Machine-learning estimates, not calculations

At the ML-estimated HSE06 level, the nearest-neighbour configuration of the In-on-C substitution and the P-on-C substitution in 3C-SiC (space group F-43m) shows a binding energy (positive if they attract) (In_C(0) + P_C(+1) → In_C–P_C(+1)) of 0.04 eV. According to ML-HSE06, a single Cu atom replacing Hf paired with the O monovacancy at nearest-neighbour distance in HfO2 (space group Pca21) (remark: shallow levels aren't counted) has a transition level below conduction band (+2/+1) of 5.41 eV. According to ML-HSE06, Cl on C's site next to Sb on C's site in diamond has a binding energy (positive if they attract) (Cl_C(+2) + Sb_C(+1) → Cl_C–Sb_C(+3)) of -1.82 eV. According to estimated HSE06, a nearest-neighbor pair of K at an Al site and a Ge_Al substitution in wurtzite AlN (remark: shallow levels aren't counted) has a depth of the +2/+1 level below the CBM of 5.3 eV. According to ML-predicted r2SCAN, the 0 state of the interstitial Pd atom in ZrO2 (tetragonal) has a kinetic barrier to long-range diffusion of 1.35 eV.